Surrogate-model predictions

With ML-r2SCAN+rVV10, we obtain for TiGe₂ (010) with a Ti₃Ge (110) overlayer a work of separation per unit area of 2.8 J m⁻².
With ML-r2SCAN+rVV10, we obtain for KDyS₂ (0001) with a Ta₂AlC (0001) overlayer (remark: this method failed a lab check: work of separation) a work of separation per unit area of 0.4 J m⁻².